{"compound": "Sr2PaAl7N2O12", "space_group": "No. 2", "method": "ML-r2SCAN", "DOS effective mass md* of the conduction band [mₑ]": 25.0}
{"compound": "C5H5Cl9O6", "space_group": "No. 2", "method": "ML-r2SCAN+rVV10", "DOS effective mass md* of the conduction band [mₑ]": 8.3}
{"compound": "Ba10Zn5Cl6O10F4", "space_group": "No. 139", "method": "ML-r2SCAN+U", "DOS effective mass md* of the conduction band [mₑ]": 0.50}
{"compound": "Fr2OsBr2Cl4", "space_group": "No. 139", "method": "ML-r2SCAN+rVV10", "DOS effective mass md* of the conduction band [mₑ]": 11.9}
{"compound": "CsBa2MnO5", "space_group": "Immm", "method": "ML-r2SCAN", "DOS effective mass md* of the conduction band [mₑ]": 9.5}
{"compound": "Rb2Mg4InCuTe7", "space_group": "P1", "method": "ML-r2SCAN+rVV10", "DOS effective mass md* of the conduction band [mₑ]": 0.37}
{"compound": "K3Mn3Nb2As4O24", "space_group": "No. 15", "method": "ML-r2SCAN+U", "DOS effective mass md* of the conduction band [mₑ]": 5.0}
{"compound": "AgWO3", "space_group": "No. 148", "method": "ML-r2SCAN", "DOS effective mass md* of the conduction band [mₑ]": 3.9}
{"compound": "C4H6F4Li2N2O11Se4", "space_group": "No. 2", "method": "ML-r2SCAN+rVV10", "DOS effective mass md* of the conduction band [mₑ]": 9.9}
{"compound": "AgGa(CrO4)2", "space_group": "No. 12", "method": "ML-r2SCAN", "DOS effective mass md* of the conduction band [mₑ]": 4.0}
{"compound": "Sr2SiTe2Se2", "space_group": "No. 11", "method": "ML-r2SCAN+rVV10", "DOS effective mass md* of the conduction band [mₑ]": 0.68}
{"compound": "Zn(OH)Cl", "space_group": "No. 186", "method": "ML-r2SCAN+rVV10", "DOS effective mass md* of the conduction band [mₑ]": 0.34}